Estimated by a model fitted to DFT

| Compound | Space group | System | Method | Result |
|---|---|---|---|---|
| monoclinic ZrO2 | P21/c | substitutional Se on the O sublattice beside Na substituting for Zr | surrogate HSE06 | energy released by the reaction Na_Zr(-1) + Se_O(+2) → Na_Zr–Se_O(+1) 2.88 eV |
| polar orthorhombic HfO2 | - | W on the Hf site next to W substituting for Hf | ML-HSE06 | association energy for W_Hf(-3) + W_Hf(-1) → W_Hf–W_Hf(-4) 0.34 eV |
| θ-Al2O3 | - | C_i interstitial beside a Ta_Al substitution | ML-estimated HSE06 | pair binding energy (Ta_Al(+2) + C_i(+2) → Ta_Al–C_i(+4)) -2.06 eV |